Approximate values from a learned model for materials that may not exist (not first-principles results).

ML-r2SCAN+rVV10 run on Sc₂La₂BaTe₂S in Pmm2, no. 25 finished: shear modulus of elasticity = 29.5 GPa
ML-r2SCAN meta-GGA run on Nb₄MoB₄ in Cm, no. 8, neutral boron vacancy (V_B), B-rich limit finished: formation enthalpy = 2.66 eV
ML-r2SCAN+D4 run on Cr₅Ti₆B₂C₃Se₆(11-20) slab in P3m1, no. 156 finished: E_vac − EF = 4.30 eV
ML-r2SCAN+rVV10 with HSE06 band edges run on P6₃/mmc lithium phosphide (0001)/P6₃/m Ba₄Ta₂O₉(10-10) heterostructure finished: valence band offset (Li₃P relative to Ba₄Ta₂O₉) = 2.79 eV